# Properties predicted by machine learning for known or invented materials (not first-principles results)

formula, space group, functional, bulk modulus B [GPa]
tetragonal Li2Lu2W4O11, P-4b2, ML-DFT (r2SCAN), 161